These calculated values have been blurred a little, so none is exact

Q: What does approximate DFT (r2SCAN) give for diffusion of interstitial platinum in α-quartz GeO2 (q=0)?
A: The migration energy along [0 0 1] is 0.56 eV.

Task: estimate the approximate hybrid DFT (HSE06) result for an interstitial vanadium atom in diamond cubic Si.
Answer: (2+/1+) defect level above the top of the valence band 0.41 eV

Q: What does approximate hybrid DFT (HSE06) give for a native gallium interstitial neighboring a substitutional indium impurity at the gallium site in wurtzite GaN (P6_3mc) (remark: the host may rearrange around In_Ga–Ga_i(-1))?
A: The (1+/1-) defect level below the bottom of the conduction band is 0.4 eV.

Q: What does approximate hybrid DFT (HSE06) give for a missing silicon atom neighboring a substitutional sulfur impurity at the carbon site in 4H-SiC (remark: S_C–v_Si can rearrange into a lower defect)?
A: The (1+/0) defect level above the top of the valence band is 1.52 eV.

Task: estimate the approximate hybrid DFT (HSE06) result for a native nitrogen interstitial neighboring a native nitrogen interstitial in w-AlN.
Answer: (0/1-) defect level below the bottom of the conduction band 2.7 eV

Task: estimate the approximate hybrid DFT (HSE06) result for a substitutional calcium impurity at the aluminum site neighboring a substitutional calcium impurity at the aluminum site in sapphire (Al2O3).
Answer: pair binding energy (positive = bound) for Ca_Al⁰ + Ca_Al⁰ ⇌ (Ca_Al-Ca_Al)⁰ 0.97 eV

Task: estimate the approximate DFT (r2SCAN) result for the scandium–vacancy pair moving on the tin sublattice in rutile SnO2 (q=-5) (remark: r2SCAN's barrier changed by -0.33 eV from the smaller supercell to the larger, so it may not be converged in the cell's size; The guest and the vacancy have formal charges of one sign, so they may repel, and be kept together only by the definition).
Answer: E_mig for 3D diffusion 2.77 eV

Task: estimate the approximate hybrid DFT (HSE06) result for N on O's site in InGaZnO4 (P2/m) (an ordered alloy) (remark: N_O(+4) may not be converged).
Answer: (4+/0) defect level below the bottom of the conduction band 1.9 eV

Task: estimate the approximate hybrid DFT (HSE06) result for As on Ga's site in zinc-blende GaAs (F-43m).
Answer: (1+/0) defect level above the top of the valence band 0.73 eV

Task: estimate the approximate hybrid DFT (HSE06) result for a substitutional carbon impurity at the silicon site neighboring a substitutional boron impurity at the silicon site in beta-Si3N4 (P6_3/m).
Answer: pair binding energy (positive = bound) for B_Si¹⁻ + C_Si⁰ ⇌ (B_Si-C_Si)¹⁻ 0.52 eV

Task: estimate the approximate hybrid DFT (HSE06) result for Ag on Zn's site next to Si on Zn's site in wurtzite ZnO (P63mc).
Answer: pair binding energy (positive = bound) for Ag_Zn¹⁻ + Si_Zn²⁺ ⇌ (Ag_Zn-Si_Zn)¹⁺ 1.38 eV

Task: estimate the approximate hybrid DFT (HSE06) result for Mg on Ga's site next to a vacancy of Ga in zinc-blende GaP (F-43m) (remark: Mg_Ga–v_Ga can rearrange into a lower defect).
Answer: (2-/3-) defect level above the top of the valence band 1.22 eV

Q: What does approximate hybrid DFT (HSE06) give for a substitutional aluminum impurity at the zinc site neighboring a substitutional aluminum impurity at the zinc site in sphalerite ZnTe?
A: The (2+/0) defect level above the top of the valence band is 1.43 eV.

Task: estimate the approximate hybrid DFT (HSE06) result for a missing nitrogen atom neighboring a substitutional fluorine impurity at the oxygen site in sinoite (Si2N2O) (remark: F_O–v_N(+4) may not be converged; F_O–v_N can rearrange into a lower defect; at or just beyond a band edge in HSE06).
Answer: (4+/2+) defect level above the top of the valence band -0.18 eV

Task: estimate the approximate hybrid DFT (HSE06) result for Na on Ca's site next to O on F's site in CaF2 (Fm-3m).
Answer: pair binding energy (positive = bound) for E_F at the CBM -1.07 eV

Q: What does approximate hybrid DFT (HSE06) give for La on Hf's site next to W on Hf's site in HfZrO4 (Pc) (an ordered alloy) (remark: some electrons of La_Hf–W_Hf(-4) may be the host's own; some electrons of La_Hf–W_Hf(-5) may be the host's own; La_Hf–W_Hf(-5) may not be converged)?
A: The (4-/5-) defect level above the top of the valence band is 5.67 eV.